# Machine-learning estimates for known or invented materials (not first-principles results)

Calculations on I-4 ZnIn2Te4(100) on Pnma Ca2Ge(100), fit 2 with ML-r2SCAN+rVV10 with HSE06 band edges yield a valence offset (film less substrate) of -0.91 eV.

With ML-r2SCAN+rVV10 with HSE06 band edges, we obtain for a rhombohedral NaScO$_{2}$(10$\bar{1}$4)/rhombohedral germanium telluride (11$\bar{2}$0) heterostructure a valence offset (film less substrate) of -2.50 eV.